compound	method	remark	effective work of adhesion min(W_sep, 2γ_metal) [J m⁻²]
Pd(111) on TaN-ended TaN(0001) (ε-TaN structure)	ML-r2SCAN+rVV10	this method failed a lab check	2.71
Ag(111) on CaWO4(112) (scheelite structure)	ML-r2SCAN+rVV10	this method failed a lab check	0.52
CuAu(101) on top of HfC(110) (rock salt type)	ML-r2SCAN+rVV10	this method failed a lab check	2.75
Al(111) on Ti-ended Ti2SnC(0001) (211 MAX structure)	ML-r2SCAN+rVV10	this method failed a lab check	2.02
TiAl(101) on top of KBr(110) (rock salt type)	ML-r2SCAN+rVV10	this method failed a lab check	0.50
Mo(110) on top of MgCO3(10−14) (calcite type)	ML-r2SCAN+rVV10	this method failed a lab check	0.78
Cu3Au(111) on top of NiSi(011) (MnP type)	ML-r2SCAN+rVV10	this method failed a lab check	2.86
Rh(111) on top of Pd2Si(0001) (Fe2P type)	ML-r2SCAN+rVV10	this method failed a lab check	3.70
Pt(111) on top of LaInO3(001) (orthorhombic perovskite type)	ML-r2SCAN+rVV10	this method failed a lab check	1.74
Pt(001) on Zr-ended Zr2SnC(0001) (211 MAX structure)	ML-r2SCAN+rVV10	this method failed a lab check	4.97
CuZn(110) on top of LiF(110) (rock salt type)	ML-r2SCAN+rVV10	this method failed a lab check	0.487
AgMg(110) on top of YSi(111) (CrB type)	ML-r2SCAN+rVV10	this method failed a lab check	1.75
Ag(111) on top of TeO2(101) (paratellurite type)	ML-r2SCAN+rVV10	this method failed a lab check	0.55
Al3Sc(111) on top of NiSi(210) (MnP type)	ML-r2SCAN+rVV10	this method failed a lab check	2.59
Mo(110) on SrSnO3(001) (orthorhombic perovskite structure)	ML-r2SCAN+rVV10	this method failed a lab check	2.97
CuAu(101) on top of SrO(001) (rock salt type)	ML-r2SCAN+rVV10	this method failed a lab check	0.90